The numbers that follow are not calculations or measurements: all are machine-learned estimates of what the specified method would give. Some random noise has been added.

Result for the nearest-neighbour pair of a single As atom replacing Mo and one Co atom in place of a host Te atom in monolayer MoTe2, estimated HSE06 level, neutral-pair binding energy: about 1.8 eV.
At the estimated r2SCAN level, the relaxed interfacial work of separation for a film of CuPd (110) on VN (001) with 4.0e14 O atoms per square centimetre at the interface (remark: not checked against measurements) is 0.62 J/m².
In estimated HSE06, the E_b (neutral pair from neutral constituents, energy released on pairing) associated with the B-W pair (B_{i}–W_{i}) in h-BN is 2.78 eV.
In this work, the incremental binding energy (separate cluster and interstitial minus the combined complex, all neutral) for the dopant-decorated vacancy SiV in Ge with interstitial Pt attached at the estimated HSE06 level is 4.74 eV.
